Q: What does ML-DFT-r2SCAN give for the La–Si antisite pair in La2ZnSiO6 in P-1, triclinic (charge: 0)?
A: The defect formation energy E_form of a closely spaced antisite pair is 4.74 eV.

Q: What does ML-r2SCAN+rVV10 give for the Cl–O antisite pair in BiOCl in P4/nmm, tetragonal (charge: 0)?
A: The defect formation energy E_form of a closely spaced antisite pair is 4.05 eV.

Q: What does ML-r2SCAN+rVV10 give for the Ge–S antisite pair in GeS in R3m, rhombohedral (charge: 0)?
A: The defect formation energy E_form of a closely spaced antisite pair is 1.95 eV.

Q: What does ML-DFT-r2SCAN give for Cu and Ti on each other's sites in Ti3Cu3S in Fd-3m (charge: 0)?
A: The defect formation energy E_form of a closely spaced antisite pair is 1.31 eV.

Task: estimate the ML-DFT-r2SCAN result for the N–O antisite pair in Ga11O15N in P1, triclinic (charge: 0).
Answer: defect formation energy E_form of a closely spaced antisite pair 0.18 eV

Q: What does ML-DFT-r2SCAN give for the Ca–Mg antisite pair in La2Mg12Ca5 in R-3m, rhombohedral (charge: 0)?
A: The defect formation energy E_form of a closely spaced antisite pair is 0.47 eV.

Q: What does ML-DFT-r2SCAN give for the In–Pt antisite pair in La5PtIn2 in Pbam, orthorhombic (charge: 0)?
A: The defect formation energy E_form of a closely spaced antisite pair is 0.63 eV.

Task: estimate the ML-DFT-r2SCAN result for the Nb–Ga antisite pair in Nb3Ga in Fm-3m, cubic (charge: 0).
Answer: defect formation energy E_form of a closely spaced antisite pair 0.64 eV